Machine-learning estimates for known or invented materials (not first-principles results).

Task: estimate the ML-r2SCAN+D3 result for a-Sn$_{55}$As$_{16}$Te$_{29}$ (remark: a learned potential made the glass).
Answer: predicted E$_{g}$ (without band tails) 1.1 eV

Task: estimate the ML-hybrid DFT (HSE06) result for a-La$_{0.62}$Si$_{0.31}$Ta$_{0.07}$O$_{0.862}$N$_{0.575}$ (remark: a learned potential made the glass).
Answer: predicted gap with tail states 3.7 eV

Q: What does ML-r2SCAN+D3 give for a-Ga$_{10}$Ge$_{12}$Te$_{78}$ (remark: a learned potential made the glass)?
A: The predicted E$_{g}$ (without band tails) is 0.9 eV.

Q: What does ML-hybrid DFT (HSE06) give for amorphous Ga72Ta28 oxide (remark: a learned potential made the glass)?
A: The predicted gap with tail states is 4.6 eV.

Task: estimate the ML-hybrid DFT (HSE06) result for amorphous 56MgO·32SiO$_{2}$·12SrO (remark: a learned potential made the glass).
Answer: predicted gap with tail states 5.1 eV

Task: estimate the ML-hybrid DFT (HSE06) result for amorphous Ge13S7Te80 (remark: a learned potential made the glass).
Answer: predicted E$_{g}$ (without band tails) 1.3 eV

Q: What does ML-r2SCAN+D3 give for a-Ga$_{5}$Si$_{8}$Te$_{2}$Se$_{85}$ (remark: a learned potential made the glass)?
A: The predicted E$_{g}$ (without band tails) is 1.5 eV.

Task: estimate the ML-r2SCAN+D3 result for a-Ge$_{43}$Si$_{15}$S$_{42}$ (remark: a learned potential made the glass).
Answer: predicted E$_{g}$ (without band tails) 1.5 eV